Neural-network predictions for real and hypothetical materials (not calculations)

FrCu$_{2}$VS$_{4}$ (#40), N-for-S substitution / ML-DD-RSH-CAM (remark: further charges may be stable) / transition level above valence band (+1/0): 0.66 eV
Rb$_{2}$BiAsSe$_{4}$ (#1) / ML-r2SCAN+rVV10 / energy of formation: -0.76 eV/atom